Learned estimates of DFT results for materials that may not exist:

Calculations on Ca3Ni4Ga7 (C2/m) with ML-DFT (r2SCAN) yield a total solar absorptance of an opaque surface of 34 %.
With ML-DFT (r2SCAN), we obtain for MgZn$_{22}$Ni$_{32}$Pt$_7$ (I4mm) an interband contribution to ε$_2$ at 0.5 eV of 91.
With ML-r2SCAN+U, we obtain for ZnSiF$_6$ (P$\bar{3}$1c) (at a temperature of 300 K) an off-diagonal contribution to lattice thermal conductivity in percent of 8.
Calculations on Be2Tl2CuF9 (P-1) (at 300 K) with ML-DFT (r2SCAN) yield a phonon frequency below which 50% of the heat is carried of 41 cm^-1.